Estimates, from a fitted model

# ML-estimated fundamental gap [electronvolts]; ML-estimated thermal conductivity k [W/(cm K)]; ML-estimated shear modulus [GPa]; ML-estimated average atomic volume [Å³ per atom]; ML-estimated heat of formation [eV per atom]
Dy2Ti2Te2O5 is 0.52 0.0214 35 17.21 -2.93
K2TiO3 is 4.21 0.0232 24 16.61 -2.69
HgBr1.88P0.12 is 2.70 0.00346 6.1 31.8 -0.57
SiS3 is 2.99 0.0404 9 23.9 -0.63
SrSn0.7Al0.3O3 is 4.31 0.0344 90 12.53 -2.80
Pb0.94Ga0.06O is 2.43 0.0157 20 19.00 -1.20
Ba3Al2(AsO4)4 is 4.88 0.0196 37 14.40 -2.49
Ni0.97Zn0.03O is 3.84 0.202 90 9.12 -1.26
Zn0.43Cd0.57Cu2SnS4 is 1.39 0.0281 26 20.7 -0.55
K8Rb2As2BeSb2 is 1.10 0.0075 7.3 37.9 -0.51
Ba3As2S8 is 2.44 0.0122 17 26.7 -1.32
RbSb0.98Bi0.02Te2 is 0.43 0.0057 12 37.5 -0.56
BaEu2MnSe4 (I-42m) is 2.03 0.0116 23 28.9 -1.94
Cs2Cr2O7 is 2.42 0.0132 8.0 19.47 -1.97
GaP0.25Sb0.75 is 0.94 0.079 38 26.2 -0.28
Ba3InTe4Cl is 2.08 0.0055 16 35.9 -1.71
P0.1Sb1.9S3 is 1.76 0.0102 15 24.5 -0.28
K3TmCl2O8 is 6.92 0.0108 15 16.54 -1.47
ZnW0.64S0.36O4 is 4.18 0.0202 34 12.78 -1.92
In0.51Al1.49HgSe4 is 2.18 0.0082 19 25.9 -0.76
K0.5Cs0.75Bi7.25Pb3.5Se15 is 0.45 0.0060 18 29.4 -0.44
Sb11(CuO15)2 is 2.81 0.108 77 11.55 -1.48
Co2Te0.03Ti0.97O4 is 2.17 0.0324 58 10.78 -2.13
KCrSe1.92S0.08 is 1.35 0.0190 29 22.9 -1.03